CuAl$_2$(101) on top of LiO(10$\bar{1}$0), coincidence cell 2 by ML-r2SCAN+rVV10 with HSE06 band edges (remark: this method failed a lab check) -> electron barrier 2.43 eV
monoclinic BaB$_4$Se$_7$ [Cc] by ML-r2SCAN and r2SCAN+rVV10 -> static permittivity 10.3
Rh$_2$P/c-BN(001) stack by ML-r2SCAN with HSE06 band edges (remark: this method failed a lab check) -> electron barrier 3.48 eV
monoclinic potassium neptunium scandium sulfide K$_2$NpSc$_2$S$_6$ [C2/m] by ML-r2SCAN+rVV10 -> energy of formation -2.00 eV/atom
CsTlBr4 [Pnna] by ML-HSE06 hybrid DFT -> electronic permittivity 3.26
Sb(0001)/Pt$_2$Si(101) (ThH2 structure) interface by ML-r2SCAN+rVV10 (remark: this method failed a lab check) -> work of separation 1.25 J/m²
orthorhombic zirconyl nitrate [Pbcn], neutral zirconium vacancy defect, zirconium chemical potential at its upper limit by ML-r2SCAN meta-GGA -> defect formation energy 15.57 eV
EuCr3OsO7F3 [R3m], Eu migration by the vacancy mechanism, charge: 3, path: the easiest by ML-r2SCAN on a learned potential's paths -> migration barrier 2.62 eV